Surrogate-model predictions for possibly hypothetical materials (not simulated directly):

At the ML-r²SCAN+rVV10 level, amorphous Ge22Si24Te40Se14 (remark: a learned potential made the glass) shows a density of 4.5 g/cm³.
According to ML-r²SCAN+rVV10, amorphous tin-germanium alloy (67 at.% Sn and 33 at.% Ge) (remark: a learned potential made the glass) has a density of 6.0 g/cm³.